Rough figures, taken from calculations and perturbed at random.

For the Al–vacancy pair moving on the Ru sublattice in Ru, the binding energy between a solute atom and a vacancy (positive if favourable) at the approximate DFT-r2SCAN level of theory is 0.26 eV.
In approximate DFT-r2SCAN, the binding energy between a solute atom and a vacancy (positive if favourable) associated with the Re–vacancy pair moving on the Ta sublattice in bcc Ta (Im-3m, no. 229) is 0.2 eV.
Entry for the Zr–vacancy pair moving on the Pt sublattice in Pt: approximate DFT-r2SCAN binding energy between a solute atom and a vacancy (positive if favourable) = about -0.11 eV.
Within the approximate DFT-r2SCAN approximation, the binding energy between a solute atom and a vacancy (positive if favourable) for the vanadium–vacancy pair moving on the Ru sublattice in Ru takes the value -0.01 eV.
For Al migration by the vacancy mechanism in Ru (P63/mmc, hcp, on Ru's site, paired with a vacancy of Ru), the approximate DFT-r2SCAN binding energy between a solute atom and a vacancy (positive if favourable) is 0.28 eV.
This section concerns the Zn–vacancy pair moving on the Pt sublattice in Pt, whose binding energy between a solute atom and a vacancy (positive if favourable) in approximate DFT-r2SCAN is about -0.1 eV.
In this work, the binding energy between a solute atom and a vacancy (positive if favourable) for the Ni–vacancy pair moving on the Cu sublattice in Cu at the approximate DFT-r2SCAN level is 0.02 eV.
The entry for the Pd–vacancy pair moving on the Ta sublattice in bcc Ta (Im-3m, no. 229) records the approximate DFT-r2SCAN binding energy between a solute atom and a vacancy (positive if favourable) as 0.27 eV.
Within approximate DFT-r2SCAN, the binding energy between a solute atom and a vacancy (positive if favourable) for Au migration by the vacancy mechanism in Ag (Fm-3m, fcc, on Ag's site, paired with a vacancy of Ag) comes to 0.0 eV.
For the Mo–vacancy pair moving on the Pt sublattice in Pt, we find the approximate DFT-r2SCAN binding energy between a solute atom and a vacancy (positive if favourable) to be about 0.15 eV.
For reference, the approximate DFT-r2SCAN binding energy between a solute atom and a vacancy (positive if favourable) for the Co–vacancy pair moving on the Au sublattice in Au is about -0.02 eV.
We consider Ag migration by the vacancy mechanism in Rh (Fm-3m, fcc, on Rh's site, paired with a vacancy of Rh), for which the approximate DFT-r2SCAN binding energy between a solute atom and a vacancy (positive if favourable) is 0.11 eV.
If approximate DFT-r2SCAN is used for the Ru–vacancy pair moving on the Ta sublattice in bcc Ta (Im-3m, no. 229), the resulting binding energy between a solute atom and a vacancy (positive if favourable) is about 0.3 eV.
Question: For the Mg–vacancy pair moving on the Ag sublattice in Ag, what is the binding energy between a solute atom and a vacancy (positive if favourable) in approximate DFT-r2SCAN? Answer: about 0.04 eV.
This section concerns the Ta–vacancy pair moving on the Mo sublattice in Mo, whose binding energy between a solute atom and a vacancy (positive if favourable) in approximate DFT-r2SCAN is about 0.01 eV.
Note that the approximate DFT-r2SCAN binding energy between a solute atom and a vacancy (positive if favourable) for In migration by the vacancy mechanism in Ti (P63/mmc, hcp, on Ti's site, paired with a vacancy of Ti) is about 0.17 eV.
Approximate DFT-r2SCAN predicts the binding energy between a solute atom and a vacancy (positive if favourable) for the Ge–vacancy pair moving on the Nb sublattice in Nb to be about 0.47 eV.
